Estimated by a model fitted to DFT

1. bixbyite In2O3 (Ia-3), Be on In's site next to Zr on In's site: ML-predicted HSE06 (remark: shallow levels aren't counted) E(+1/0) - E_VBM 0.82 eV